Estimates, from a fitted model

Columns: ML-estimated band gap [eV]; ML-estimated thermal conductivity κ [W m⁻¹ K⁻¹]; ML-estimated thermal expansion coefficient [10⁻⁶/K]; ML-estimated melting point T_m [kelvins]; ML-estimated volume per atom V₀ [Å³/atom]
YBrSe 3.09 2.79 16.1 1487 30.4
GdErV4Co2O15 2.07 2.32 5.8 1528 13.05
SbCr2AlS6 1.14 1.21 12.2 1214 19.51
Ce0.7La0.3O1.915 (cerium lanthanum oxide) (Fm-3m) 3.24 6.7 11.1 2677 14.05
Rb(TlTe)2 0.61 1.22 28.2 860 36.7
Mg6Cr2Si3Se15 1.52 1.08 11.6 1298 23.3
Y0.99Eu0.01PO4 8.57 9.8 6.0 1911 11.95
FeTe4V2 0.25 2.08 14.3 1198 22.4
Ca0.92Ba0.08O (calcium barium oxide) 6.36 7.6 13.1 2685 14.54
CaTa2V2O10.78S0.22 2.50 2.21 4.2 1768 13.63
Li2ZnSn0.94Ge0.06S4 2.84 4.18 10.2 1207 21.2
GaB12 (gallium boride) 1.89 21.5 6.8 1776 7.82
Rb2AgBiBr2.86I3.14 2.01 0.304 26.4 759 38.7
RbTm3S5 (rubidium thulium sulfide) 2.66 1.85 12.1 1901 25.3
PtIn2S4 (platinum indium sulfide) (I-4) 1.55 2.74 11.5 1285 22.4
Rb2CeBr6 2.95 0.68 29.1 858 36.1
NiSi0.97Ge0.03N2 2.33 21.7 7.5 1842 9.81
Y0.6Sm0.4I3 (yttrium samarium iodide) 3.13 0.61 24.6 1047 42.4
Sm0.05Gd0.95B5Be2O11 6.82 5.9 6.5 1543 9.91
Cu0.89Cd0.11O (copper cadmium oxide) 1.36 3.32 8.0 1301 11.18
Rb0.7Na0.3AlSi (rubidium sodium aluminum silicide) (P4/nmm) 0.68 2.75 21.4 1047 25.6
RbPr2Ag3WSe7 1.35 0.454 14.8 1249 25.8
Sr0.95Ba0.05SMoO6 3.72 1.76 16.6 1103 14.11
KDyHgTe3 (potassium dysprosium mercury telluride) (Cmcm) 1.61 0.62 20.6 1154 33.7
K2PdBr0.4Cl3.6 1.81 1.12 43.6 740 29.4
KGdO2 (potassium gadolinium oxide) 5.28 4.79 14.0 2126 16.69
Eu2ZnSi2S6O 2.60 1.43 10.3 1404 21.9
In1.84Al0.16AgS3.5 2.05 1.17 8.8 1195 23.2
VSe3 (vanadium selenide) 0.51 1.69 15.1 1042 20.7
KAl0.22Te1.78O6 1.97 2.98 10.5 1238 14.29
Lu3Nb3P2O17 4.21 2.51 6.0 1885 12.04
Ge0.95Si0.05SbSe3 1.14 0.92 13.7 824 26.8